Surrogate-model predictions for materials that may not exist (not calculations).

Ca26ZnF54 (space group Fm-3m) / ML-r2SCAN0 / total (electronic + ionic) dielectric constant: 6.9
BiCuRuS₄(001) surface (space group P2₁) / ML-r2SCAN+rVV10 / ionization potential: 4.60 eV
amorphous Si84Zr16 oxynitride with 37% N / ML-r2SCAN+rVV10 (remark: a learned potential made the glass) / modulus of elasticity in tension: 127 GPa
Y₂MnP (space group Amm2) / ML-r²SCAN / bare plasma frequency ω_pl: 2.02 eV
KLa₂GaCl₂ (space group I4/m) / ML-HSE06 / estimated electronic band gap: 0.00 eV
a-SiO₂/(Ge,Sr)O_x/a-HfO₂ (Ge:Sr = 75:25 in the interlayer) / ML-r²SCAN (remark: a learned potential made the glass; this method failed a lab check; the HfO2 is largely crystalline) / V_th shift: -0.407 V
Zn₀.₃₇₅Mg₀.₆₂₅Se₀.₆₂₅Te₀.₃₇₅/CdS heterojunction, (110) orientation, at the in-plane lattice constant of ZnTe / ML-HSE06+SOC (remark: this method failed a lab check) / VBM of Zn₀.₃₇₅Mg₀.₆₂₅Se₀.₆₂₅Te₀.₃₇₅ relative to CdS: 0.52 eV
FeNi₈ (space group Cmc2₁) / ML-PBEsol / resistivity ρ at 300 K: 2.49 μΩ·cm